| compound | symmetry | theory | remark | result |
|---|---|---|---|---|
| CoSmC₂ | #9 | ML-r2SCAN+rVV10 | 4f moments left out | largest atomic moment 0.334 μB |
| SnAs₂Se₃O₃ | #146 | ML-r2SCAN+rVV10 | - | elastic constant (C13) 8 GPa |
| P63mc ZnS(10-10) [4H polytype] on Imm2 SrSi6N8(010) | - | ML-r2SCAN+rVV10 | - | interface dipole -0.02 eV |
| Bi₄Sn₃GaZr₆Mg₄₂ | #99 | ML-DFT-r2SCAN | - | reflectance (450 nm) 66.2 % |